# Approximate values from a learned model for real and hypothetical materials

ML-r2SCAN run on Nb3AsP6O24 [Pmm2] finished: highest polar longitudinal frequency = 1294 cm-1
ML-r2SCAN run on Sc3In3Bi2O12 [Pm] finished: highest polar longitudinal frequency = 706 cm-1
ML-r²SCAN and r²SCAN+rVV10 run on Er(OH)Se [P6_3mc] finished: highest polar longitudinal frequency = 3479 cm-1
ML-r²SCAN and r²SCAN+rVV10 run on KCu3S2 [R-3m] finished: highest polar longitudinal frequency = 384 cm-1
ML-r²SCAN and r²SCAN+rVV10 run on GdCdO2Cl [P2_1/m] finished: highest polar longitudinal frequency = 616 cm-1
ML-r²SCAN and r²SCAN+rVV10 run on CsRb7O4 [R-3m] finished: highest polar longitudinal frequency = 343 cm-1
ML-r²SCAN+rVV10 and r²SCAN run on LuGaAs2 [P3m1] finished: highest polar longitudinal frequency = 256 cm-1
ML-r²SCAN+U and HSE06 run on BaNi2(AsO4)2 [R-3] finished: highest polar longitudinal frequency = 897 cm-1
ML-r²SCAN+rVV10 and r²SCAN run on BaBe2As2 [P-3m1] finished: highest polar longitudinal frequency = 476 cm-1
ML-r²SCAN and HSE06 run on CaH2 [Pnma] finished: highest polar longitudinal frequency = 1250 cm-1
ML-r²SCAN and HSE06 run on SrCu3O4 [Cmmm] finished: highest polar longitudinal frequency = 674 cm-1
ML-r²SCAN+U and HSE06 run on CuNb2O6 [Cmcm] finished: highest polar longitudinal frequency = 921 cm-1
ML-r²SCAN+U and HSE06 run on BaCuMn2S6 [P6_3/mmc] finished: highest polar longitudinal frequency = 391 cm-1
ML-r²SCAN+rVV10 and r²SCAN run on ZnAl4P4S [P3m1] finished: highest polar longitudinal frequency = 515 cm-1
ML-r²SCAN+U and HSE06 run on K9Ba3Fe3RhO13 [P2_1/m] finished: highest polar longitudinal frequency = 717 cm-1
ML-r²SCAN and r²SCAN+rVV10 run on Ga4GeS4 [I-4] finished: highest polar longitudinal frequency = 373 cm-1
ML-r²SCAN and r²SCAN+rVV10 run on ScSiSe3 [P-31m] finished: highest polar longitudinal frequency = 495 cm-1
ML-r²SCAN+U and HSE06 run on Zr8WMo15O64 [Cm] finished: highest polar longitudinal frequency = 1034 cm-1
ML-r2SCAN run on ZnGeF4 [P2_1] finished: highest polar longitudinal frequency = 587 cm-1
ML-r²SCAN and r²SCAN+rVV10 run on NaBi2O3F [P21/m] finished: highest polar longitudinal frequency = 615 cm-1
ML-r2SCAN run on Tl4Au6Se5 [P31m] finished: highest polar longitudinal frequency = 228 cm-1
ML-r²SCAN+rVV10 and r²SCAN run on Ra2P7I [P21/m] finished: highest polar longitudinal frequency = 471 cm-1
ML-r²SCAN and HSE06 run on TlLi2O2 [Imma] finished: highest polar longitudinal frequency = 639 cm-1
ML-r²SCAN+rVV10 and HSE06 run on K2PuO2Cl4 [C2/m] finished: highest polar longitudinal frequency = 981 cm-1